# Surrogate-model predictions

InScSe3 (space group C2/m), substitutional Pd on the In site (PdIn) / ML-DFT-HSE06 (remark: further charges may be stable) / (+1/0) defect level above the top of the valence band 0.17 eV
LaRuGeO (space group P4/nmm) / ML-r2SCAN+rVV10 / bulk elastic modulus 100 GPa
ZnHfAlO4 (space group P21/c) / ML-DFT-HSE06 / estimated E_gap 1.93 eV
Li2Ga2GeS6 (space group Fdd2), substitutional Zn on the Li site (ZnLi) / ML-r2SCAN+rVV10 with HSE06 band edges (remark: further charges may be stable) / (+1/0) defect level above the top of the valence band 2.84 eV